According to ML-HSE06, Cs2BaBe2F8(01-15) surface (space group R-3m, #166) (from the bulk band edges) has an ionization energy of 9.5 eV.

According to ML-r2SCAN+rVV10, melt-quenched amorphous tin-tellurium-selenium-sulfur (5 at.% Sn, 21 at.% Te, 5 at.% Se and 69 at.% S) (remark: a learned potential made the glass) has a density of 3.4 g/cm³.